# Neural-network predictions for known or invented materials (not first-principles results)

ML-r2SCAN+rVV10 with HSE06 band edges run on BaCu2S2(100)/Gd2Ti2O7(100) heterojunction (remark: 4f levels left out) finished: valence offset (film less substrate) = 2.9 eV
ML-r2SCAN+rVV10 with HSE06 band edges run on AlInAs2(100) [zincblende (110)]/hexagonal CuI(10-10) heterojunction finished: valence offset (film less substrate) = 0.1 eV
ML-r2SCAN+rVV10 with HSE06 band edges run on BaNb2O6(010)/Te(10-10) heterojunction finished: valence offset (film less substrate) = -3.1 eV
ML-r2SCAN+rVV10 with HSE06 band edges run on LaTaO4(100)/Na3OCl(110) heterojunction finished: valence offset (film less substrate) = -1.5 eV
ML-r2SCAN+rVV10 with HSE06 band edges run on YAlO3(110)/SrV2O6(100) heterojunction, coincidence cell 2 finished: valence offset (film less substrate) = 2.2 eV
ML-r2SCAN+rVV10 with HSE06 band edges run on SrCuAs(10-10)/HfGeTe4(010) heterojunction finished: valence offset (film less substrate) = 0.5 eV
ML-r2SCAN+rVV10 with HSE06 band edges run on P-3m1 La2O2Se(01-11) on F-43m BAs(110) finished: valence offset (film less substrate) = -0.9 eV
ML-r2SCAN+rVV10 with HSE06 band edges run on P63mc CdSe(10-10) on R3m GeTe(11-20) finished: valence offset (film less substrate) = -1.2 eV
ML-r2SCAN+rVV10 with HSE06 band edges run on R-3m B6As(10-11) on P4mm BaTiO3(110) finished: valence offset (film less substrate) = 2.0 eV
ML-r2SCAN+rVV10 with HSE06 band edges run on Rb2O(111)/Ba2CaWO6(001) heterojunction finished: valence offset (film less substrate) = 1.9 eV
ML-r2SCAN+rVV10 with HSE06 band edges run on Mg2Si(111)/CuGaS2(101) heterojunction, coincidence cell 2 finished: valence offset (film less substrate) = 1.1 eV
ML-r2SCAN+rVV10 with HSE06 band edges run on ZnTe(110)/Bi2SiO5(110) heterojunction, coincidence cell 2 finished: valence offset (film less substrate) = 2.1 eV
ML-r2SCAN+rVV10 with HSE06 band edges run on SrP(10-10)/tetragonal GeO2(100) heterojunction finished: valence offset (film less substrate) = 3.4 eV
ML-r2SCAN+rVV10 with HSE06 band edges run on Fm-3m RbF(100) on P21/m TiS3(10-1) finished: valence offset (film less substrate) = -2.6 eV
ML-r2SCAN+rVV10 with HSE06 band edges run on BeO(10-10)/Bi2TeO6(110) heterojunction finished: valence offset (film less substrate) = -0.5 eV
ML-r2SCAN+rVV10 with HSE06 band edges run on Cs2TeCl6(100)/cubic ZnS(110) heterojunction finished: valence offset (film less substrate) = -0.4 eV
ML-r2SCAN+rVV10 with HSE06 band edges run on Pm-3m Ca3BiN(110) on P63mc CdSe(11-20) finished: valence offset (film less substrate) = 1.9 eV
ML-r2SCAN+rVV10 with HSE06 band edges run on Gd3GaO6(110)/BeO(0001)A heterojunction (remark: 4f levels left out) finished: valence offset (film less substrate) = 1.1 eV
ML-r2SCAN+rVV10 with HSE06 band edges run on ZnCr2O4(100)/SiC(110) [F-43m] heterojunction finished: valence offset (film less substrate) = -0.9 eV
ML-r2SCAN+rVV10 with HSE06 band edges run on ThO2(110)/monoclinic BiVO4(110) heterojunction finished: valence offset (film less substrate) = -0.4 eV
ML-r2SCAN+rVV10 with HSE06 band edges run on rhombohedral MoS2(0001)/tetragonal GeO2(110) heterojunction finished: valence offset (film less substrate) = 3.5 eV
ML-r2SCAN+rVV10 with HSE06 band edges run on Si2N2O(110)/Sr2Si(100) heterojunction finished: valence offset (film less substrate) = -3.3 eV
ML-r2SCAN+rVV10 with HSE06 band edges run on AlAs(110)/AgCl(110) heterojunction, coincidence cell 2 finished: valence offset (film less substrate) = 1.7 eV
ML-r2SCAN+rVV10 with HSE06 band edges run on BaSnO3(110)/PtF4(110) heterojunction finished: valence offset (film less substrate) = 0.2 eV